Output of a DFT surrogate for real and hypothetical materials (not simulated directly):

LaAl4GaSb6 (space group Cc), 300 K by ML-r²SCAN+rVV10 -> phonon thermal conductivity κ_ph in grains of size 100 nm 2.7 W/(m·K)